Properties predicted by machine learning for known or invented materials

Hf0.5Si0.37La0.13O1.94 glass | ML-r2SCAN meta-GGA (remark: a learned potential made the glass) | static dielectric constant 13
Al0.51Si0.42B0.07O1.71 glass | ML-r2SCAN+rVV10 (remark: a learned potential made the glass) | density 2.6 g/cm³
Mo3Ga/AlGaN2(0001) stack | ML-r2SCAN meta-GGA | interface energy 2.0 J/m²
Nd6WS3O9 (No. 166) | ML-r2SCAN meta-GGA (remark: without LO-TO splitting) | top optical phonon 740 cm⁻¹
BiScO4 (No. 65), point defect Si_Bi | ML-HSE06 hybrid DFT (remark: further charges may be stable) | transition level above valence band (0/-1) 1.0 eV
aluminum strontium hafnium oxynitride glass (Al0.45Sr0.31Hf0.24O0.451N0.676) | ML-r2SCAN+rVV10 (remark: a learned potential made the glass) | formation energy -2.2 eV/atom
NaMg3Sc3Ag3Pd6 (No. 216) | ML-r2SCAN meta-GGA | estimated band gap 0.0 eV
Ca3Mg3Al6Si8Au4 (No. 216) | ML-r2SCAN meta-GGA | energy of formation -0.4 eV per atom
GdSb(100)/MgO(100) stack | ML-r2SCAN+rVV10 (remark: this method failed a lab check) | work of separation 0.6 J/m²
Ga2H3KN8O2 (No. 2) | ML-r2SCAN and r2SCAN+rVV10 | static permittivity 5.3
NiNb2BSe2 (No. 156) | ML-r2SCAN meta-GGA | estimated band gap 0.0 eV
Sn0.59W0.29Zr0.12O2.29 glass | ML-r2SCAN with HSE06's shift (remark: a learned potential made the glass; this method failed a lab check) | estimated Tauc gap 3.7 eV